Approximate values from a learned model for real and hypothetical materials (not calculations).

* AgTh2Se6 (space group Immm): ML-r²SCAN+rVV10 C66 30.7 GPa
* monoclinic ZnNa2GeF6 (space group P2_1/c): ML-r²SCAN+U magnetization M 0.000 μB per atom